Estimates, from a fitted model

# ML-estimated lattice constant a [ångströms]
Sr$_{4}$SiAs$_{4}$ (P-43n, no. 218) | 10.58
Bi$_{4}$Al$_{3}$NdO$_{12}$ (R32, no. 155) | 7.51
TmNdSb (I4/mmm, no. 139) | 4.369
InCsSi$_{2}$S$_{6}$ (R-3m, no. 166) | 8.73
LuTeBrO$_{3}$ (P4/nmm, no. 129) | 5.403
SnTiLu (P4/nmm, no. 129) | 4.208
MgBeNa$_{2}$O$_{4}$ (R-3m, no. 166) | 4.144
V$_{3}$Co$_{0.54}$Rh$_{0.46}$ (Pm-3n, no. 223) | 4.860
Yb$_{0.752}$Sr$_{0.188}$Fe$_{4}$Sb$_{12.07}$ (Im-3, no. 204) | 9.74
CoNb (P4/mmm, no. 123) | 3.098
Li$_{2}$P$_{4}$O$_{9}$ (P4$_{2}$/m, no. 84) | 8.54
LiScW3O8 (P3m1) | 5.834
ScCu$_{2}$B (Fm-3m, no. 225) | 6.114
Zr2C (P-3m1) | 3.329
Sr2FeSi2Se7 (P-421m) | 9.74
SnY$_{6}$Ca$_{23}$ (Fm-3m, no. 225) | 10.86
Pd$_{0.98}$Au$_{0.02}$ (Fm-3m, no. 225) | 4.753
Ga$_{2}$GeTe (I-42d, no. 122) | 5.950
V$_{2}$YNdO$_{8}$ (I4$_{1}$/amd, no. 141) | 7.30
Na8SN2 (I41md) | 7.10
Mg$_{0.75}$Cu$_{0.25}$F$_{2}$ (P4$_{2}$/mnm, no. 136) | 5.330
Rh$_{2}$Pd$_{15}$Sr$_{3}$ (P4/mbm, no. 127) | 5.705
SrCuSe$_{2}$ (R-3m, no. 166) | 4.306
Ni2ErSbO6 (R3) | 5.356
CsNa2HoP2O8 (P-3m1) | 6.060
SeCr2O6 (P42/mnm) | 4.471
Ir$_{0.6}$Si$_{0.4}$O$_{2}$ (P4$_{2}$/mnm, no. 136) | 5.081
CaFe4B8 (I4/mmm) | 6.66
Dy2PdC2 (P-3m1) | 3.742
NiSmK$_{4}$Ge$_{2}$ (R-3m, no. 166) | 6.75
Al$_{4}$MnTm$_{2}$Ge$_{2}$ (I4/mmm, no. 139) | 4.120
Mn$_{2}$SiNi (F-43m, no. 216) | 5.743